Surrogate-model predictions

compound  system  functional  remark  result
4H-SiC  complex of a Be atom at an interstitial site and a Cu interstitial  surrogate HSE06  -  Fermi-level-dependent binding energy at mid-gap 0.1 eV
m-ZrO2  Ti on the Zr site next to W at a Zr site  ML-estimated HSE06  shallow levels aren't counted  E(-1/-2) − E_VBM 4.93 eV